Neural-network predictions for real and hypothetical materials (not first-principles results).

We ran ML-r²SCAN on monoclinic Pd2Sr4Zn [#8] and found that its C12 is 21 GPa. When Zr6SnAu2 [P-62m] is calculated with ML-r²SCAN, the C12 is 103 GPa. When C6H4CuN4O2 [P1] is calculated with ML-r2SCAN+rVV10, the C12 is 15 GPa. We ran ML-r²SCAN on orthorhombic Ag5Al5BaSr [#38] and found that its C12 is 42 GPa. We ran ML-r²SCAN on trigonal B3FeMn2Si2V5 [#164] and found that its C12 is 107 GPa. When monoclinic Al3Ca6Fe7Nb8O44 [#6] is calculated with ML-r2SCAN+U and HSE06, the C12 is 94 GPa. When cubic Ga12PtSc4 [#229] is calculated with ML-r²SCAN, the C12 is 58 GPa. When monoclinic Al9Co9Ga4Si2 [#12] is calculated with ML-r²SCAN, the C12 is 95 GPa. We ran ML-r2SCAN+rVV10 on triclinic H6C8Br2NClO [#2] and found that its C12 is 9 GPa. When orthorhombic CrPd4Pt [#47] is calculated with ML-r²SCAN, the C12 is 159 GPa. We ran ML-r²SCAN on monoclinic N6ScZr5 [#12] and found that its C12 is 142 GPa. When Sc3Pd2Zn7 [R-3m] is calculated with ML-r²SCAN, the C12 is 76 GPa.